Machine-learning estimates, not calculations

Formula; Functional; Remark; W_sep [J m⁻²]
cubic Mg3NF3(100) on a hexagonal GaS(0001) substrate; ML-predicted r2SCAN+rVV10; -; 0.42
Cr(110) bonded to PtSi(210); ML-predicted r2SCAN+rVV10; this method has passed no lab check, and failed one on pairs that react; 3.27